Machine-learning estimates for materials that may not exist:

Crystal; Space group; System; Method; Remark; Result
ZrRu/ZnO(0001); -; -; ML-r2SCAN with HSE06 band edges; this method failed a lab check; n-type barrier height -0.67 eV
WFe3Ni12 intermetallic; P21212, #18; -; ML-r²SCAN; -; predicted band gap 0.00 eV
PbRhTe2; P4/mmm; Rh migration by the vacancy mechanism, charge: 2, path: the easiest; ML-HSE06 on a learned potential's paths; -; migration energy ΔEm 1.63 eV
Mn2PdB (manganese palladium boride); Cmcm, #63; (010) surface plane; ML-r²SCAN; -; γ_surf 1.60 J m-2
CaTiPt2 intermetallic; P4/mmm, #123; (101) surface plane; ML-r²SCAN; -; work function φ 3.44 eV
Mn4TiS8 (manganese titanium sulfide); R-3m, #166; -; ML-HSE; -; predicted band gap 0.00 eV
1L-MoSSe (Se side down) on a TiN(100) electrode; -; -; ML-r2SCAN+rVV10 with HSE06 band edges; this method failed a lab check; n-type barrier height 0.26 eV
Ni59N41 glass; -; -; ML-r²SCAN; a learned potential made the glass; material density 6.25 g cm⁻³
CuGeN; P-3m1; -; ML-r²SCAN; -; bare plasma frequency ωpl 3.14 eV
a-Sc0.8Nb0.2O1.7/Ge interface; -; -; ML-r2SCAN with hybrid band edges; "a learned potential made the glass; this method failed a lab check"; band offset CBM(Sc0.8Nb0.2O1.7) − CBM(Ge) 2.08 eV
69.9BaO-12.3Al2O3-10.4La2O3-7.4SiO2 glass (mol%); -; -; ML-r2SCAN+rVV10; a learned potential made the glass; Young's modulus E 51.9 GPa
PdGeSe3(001) slab; C2/m, #12; from the bulk band edges; ML-HSE; -; IP 6.13 eV
Li7VO6; R3; Li and V on each other's sites, charge: 0; ML-r²SCAN; -; energy cost of swapping two nearby atoms 2.28 eV
rhombohedral SmOF; -; Zr(Sm), defect formation energy minimized over growth conditions; ML-r2SCAN with HSE06 band edges; further charges may be stable; formation energy with the Fermi level at midgap -0.81 eV
SrY4Si5O17; P21/m; Sr on Y's site; ML-r2SCAN with HSE06 band edges; further charges may be stable; (0/-) CTL above the VBM 1.58 eV
YCu5/O-terminated diamond(111); -; -; ML-r2SCAN with HSE06 band edges; this method failed a lab check; n-type barrier height 4.54 eV